Estimates for ideal, clean interfaces

At the surrogate r2SCAN+rVV10 level, the I4̄ Ti₃Ge(110)/P2/c ZnWO₄(010) interface (remark: this method failed a lab check: work of separation) shows a work of separation W_sep of 2.15 J/m².
According to surrogate r2SCAN+rVV10, the P6/mmm AlB₂(101̄1)/I4/mmm In(101) interface has a work of separation W_sep of 1.26 J/m².
At the surrogate r2SCAN+rVV10 level, the Fd3̄m ScNi₂(111)/Pnma BiF₃(100) interface (remark: this method failed a lab check: work of separation) shows a work of separation W_sep of 3.41 J/m².
At the surrogate r2SCAN+rVV10 level, Im-3m Ra(110) on Fm-3m CoSi2(111) shows a work of separation W_sep of 1.75 J/m².
At the surrogate r2SCAN+rVV10 level, Pm-3m NbO(100) on P-6m2 WN(10-10) shows a work of separation W_sep of 4.43 J/m².
According to surrogate r2SCAN+rVV10, the R3̄m NaScO₂(101̄4)/P4̄m2 HgCdTe₂(100) [zincblende (110)] interface has a work of separation W_sep of 0.42 J/m².
At the surrogate r2SCAN+rVV10 level, the Fm3̄m Rh(111)/Fm3̄m KH(100) interface (remark: this method failed a lab check: work of separation) shows a work of separation W_sep of 1.35 J/m².
According to surrogate r2SCAN+rVV10, the Pm3̄m LaSn₃(110)/Pm3̄n V₃Sn(110) interface has a work of separation W_sep of 3.8 J/m².
According to surrogate r2SCAN+rVV10, the Pm3̄n V₃Si(111)/Pm3̄n Cr₃Si(111) interface has a work of separation W_sep of 6.1 J/m².
At the surrogate r2SCAN+rVV10 level, the P4₂/mnm MnF₂(101)/R3̄ ZnSnF₆(112̄0) interface shows a work of separation W_sep of 0.77 J/m².
According to surrogate r2SCAN+rVV10, the R3̄c Ga₂O₃(0001)/Immm CsS(010) interface has a work of separation W_sep of 1.03 J/m².
According to surrogate r2SCAN+rVV10, the P6₃/mmc Tc(101̄1)/Pna2₁ CdP₂(100) interface (remark: this method failed a lab check: work of separation) has a work of separation W_sep of 2.97 J/m².
At the surrogate r2SCAN+rVV10 level, Mg(0001) on O-ended PdCoO2(0001) (delafossite structure) (remark: this method has passed no lab check, and failed one on pairs that react) shows a work of separation W_sep of 4.76 J/m².
According to surrogate r2SCAN+rVV10, P63/mmc RhTe(10-11) on P63/mmc BaAgP(0001) (remark: this method failed a lab check: work of separation) has a work of separation W_sep of 1.16 J/m².
According to surrogate r2SCAN+rVV10, Fm-3m Ac(111) on P-31m Li2ZrF6(10-10) (remark: this method failed a lab check: work of separation) has a work of separation W_sep of 0.33 J/m².
According to surrogate r2SCAN+rVV10, Pm-3m LaCd(110) on Fm-3m La(111) has a work of separation W_sep of 1.69 J/m².